Compound & Space group & System & Functional & Result \\
\hline
Cl$_2$F$_2$Ru & No. 65 & - & ML-r²SCAN+rVV10 & density 3.88 g/cm³ \\
Ti3Ni2Au & P-3m1 & - & ML-DFT (r2SCAN) & resistivity times mean free path along best axis 13.6 ×10⁻¹⁶ Ω m² \\
rhombohedral ZnSnO$_3$ & R3c & at 300 kelvin & ML-DFT (r2SCAN) & frequency below which heat is carried (50%) 62.7 cm-1 \\
CsSc4As2Mg3 & C2/m & - & ML-r²SCAN+rVV10 & Young's modulus 54 GPa \\
tetragonal Cu$_2$MnSiTe$_4$ & I$\bar{4}$2m & - & ML-r²SCAN+rVV10 & vibrational free energy (100 K) 20.4 meV/atom \\
orthorhombic KAgPu$_2$S$_4$ & Cmcm & - & ML-r²SCAN shifted to the HSE06 gap & refractive index at long wavelengths 2.52 \\
monoclinic CuIn$_2$Ga$_6$ & P2/m & - & ML-DFT (r2SCAN) & width of hyperbolic range 0.000 eV \\
tetragonal ScZrRuPd & P4mm & - & ML-DFT (r2SCAN) & interband ε2 (5 eV) 12.8 \\
orthorhombic Hf$_2$AuAl & Pmmm & - & ML-DFT (r2SCAN) & Young's modulus 149 GPa \\
tetragonal Na$_3$Ni$_2$F$_7$ & I4/mmm & - & ML-r²SCAN+U & vibrational free energy (50 K) 44.6 meV/atom \\
rhombohedral BaZn(CO$_3$)$_2$ & R$\bar{3}$ & - & ML-r²SCANh, of the electrons alone, at long wavelengths & refractive index 1.68 \\
Cs4MnTe4 & I-42m & - & ML-r²SCAN+rVV10 & highest phonon frequency 203 cm-1 \\